## La24Re3OsO40 (space group P-1)
ML-HSE results
predicted VBM–CBM gap: 1.3 eV

## AlRuO3 (space group Ama2)
ML-HSE results
predicted VBM–CBM gap: 1.3 eV

## ErH2 on Si(001), with segregated S
ML-r2SCAN with HSE06 band edges results
remark: this method failed a lab check; 4f levels left out
n-type SBH: 0.1 eV

## TbNi4Ag (100) (space group F-43m)
an ML model of the study of adsorption in HSE06+D4 (starting from r2SCAN's structures) results
energy of adsorption of OH from the D4-corrected HSE06 hybrid functional: -1.5 eV